crystal  space group  functional  sunlight absorbed by an opaque piece [%]
Zr6RuCu  I4/mmm  ML-r2SCAN  36
CaPdTe2  P4/nmm  ML-r²SCAN+rVV10  51
Ba2AgFe3Ga4  P-4m2  ML-r2SCAN  41
Ba3Ga2Ag4  I4122  ML-r2SCAN  42
trigonal ZnZr$_{2}$  P-3m1, no. 164  ML-r2SCAN  41
orthorhombic Pd$_{3}$BaSi  Imma, no. 74  ML-r2SCAN  48
monoclinic FeCoGe2  P2_1  ML-r2SCAN  48
LaTa6Co2Cu3  I4/m  ML-r2SCAN  39
rhombohedral RhNi$_{3}$Y$_{2}$  R-3m, no. 166  ML-r2SCAN  38
rhombohedral AlZnCu$_{2}$Sc$_{4}$  R-3m, no. 166  ML-r2SCAN  48
tetragonal AuSi$_{2}$As$_{4}$  I-42m, no. 121  ML-r2SCAN  56
hexagonal Ti$_{5}$Y  P-62m, no. 189  ML-r2SCAN  39